Machine-learning estimates, not calculations

| Crystal | Method | Remark | Work of separation (WoS) [J/m^2] |
|---|---|---|---|
| LaMg(100) (Pm-3m) grown on Cs2Se3(010) (Cmc2_1) | ML-predicted r2SCAN+rVV10 | this method failed a lab check: work of separation | 2.1 |
| Fd-3m LaPt2(100) on F-43m GaAs(100) | ML-predicted r2SCAN+rVV10 | this method failed a lab check: work of separation | 2.7 |
| Co(0001) (P6_3/mmc) grown on PbSb2O6(11-20) (P-31m) | ML-predicted r2SCAN+rVV10 | this method failed a lab check: work of separation | 2.3 |
| W2C(010) (Pbcn) grown on W(110) (Im-3m) | ML-predicted r2SCAN+rVV10 | - | 5.8 |
| Pm-3m HfRu(100) on C2/m TaSb2(20-1) | ML-predicted r2SCAN+rVV10 | - | 3 |
| P21/m HfTe3(001) on F-43m GaAs(100) | ML-predicted r2SCAN+rVV10 | this method failed a lab check: work of separation | 0.5 |
| Fm-3m Pb(100) on R3m GeTe(11-20) | ML-predicted r2SCAN+rVV10 | this method failed a lab check: work of separation | 0.6 |
| AlP(100) (F-43m) grown on YN(100) (Fm-3m) | ML-predicted r2SCAN+rVV10 | - | 1.5 |